{"formula": "NaLaPdO₃", "sg": "P1̄", "xc": "ML-r²SCAN", "hole effective mass [m_0]": 4}